All results below come from a machine-learned surrogate that estimates what the named method would give; none is a calculation or measurement. Some random noise has been added.

The estimated DFT (r2SCAN) result for the interface segregation energy (lowest-energy interface site minus semiconductor bulk site) of an extra B atom between lattice sites at an interface site in the C49-TiSi2/Ge(110) stack (remark: an idealized interface) is -3.6 eV.
As for Te at a site normally held by Si at the buried interface of PtZn-covered Si(100) (remark: an idealized interface), the segregation energy (minimum dopant energy over interface sites minus its energy within the semiconductor) with estimated DFT (r2SCAN) comes out at about -1.8 eV.
As for an extra Cr atom between lattice sites where Ti2Ga3 meets Si(111) (remark: an idealized interface), the interfacial segregation energy with estimated DFT (r2SCAN) comes out at -2.1 eV.
In this work, the segregation energy (best interface site versus semiconductor bulk, negative values favour pile-up) for N on the Si sublattice at an interface site in the ZrVSi/Si(110) stack (remark: an idealized interface) at the estimated DFT (r2SCAN) level is -3.3 eV.
What does estimated DFT (r2SCAN) give for the segregation energy (minimum dopant energy over interface sites minus its energy within the semiconductor) of an extra Au atom between lattice sites at the buried interface of ZrW2 (relaxed from COD 1540828)-covered Si(110) (remark: an idealized interface)? about -3.72 eV.
Note that the estimated DFT (r2SCAN) segregation energy for Hf at an interstitial site at the junction of Ta2C (relaxed from COD 8101059) and Ge(111) (remark: an idealized interface) is -2.4 eV.
According to estimated DFT (r2SCAN), the minimum segregation energy (interface minus semiconductor interior, at the most favourable site) for the Co interstitial at the interface of Si(110) with an overlayer of ZrSi (remark: an idealized interface) equals about -2.7 eV.
In the estimated DFT (r2SCAN) description of an interstitial Pd atom located at the SiGe(110)/NbC boundary (remark: an idealized interface), the segregation energy per atom (most stable interface position minus a position inside the semiconductor) is about -1.6 eV.
Going by estimated DFT (r2SCAN), the segregation energy (final minus initial energy as the dopant leaves the semiconductor interior for the best interface site) for an interstitial F atom at the interface between Gd and SiGe(110) (remark: an idealized interface) should be -5.8 eV.
Estimated DFT (r2SCAN) interface segregation energy (lowest-energy interface site minus semiconductor bulk site) for an interface between V3Ge (relaxed from COD 1538974) and Si(110) containing a single Na interstitial (remark: an idealized interface): about -1.3 eV.
With the estimated DFT (r2SCAN) functional, the dopant segregation energy (positive if the dopant prefers the semiconductor interior to every interface site) for the Hf_i defect in the interfacial region of TiO2/Ge(100) (remark: an idealized interface; a learned potential made the glass) works out to -5.5 eV.
For a single Cr interstitial at the interface that SiGe(100) forms with Y2O3 (remark: an idealized interface; a learned potential made the glass), estimated DFT (r2SCAN) gives the dopant segregation energy as -1.1 eV.
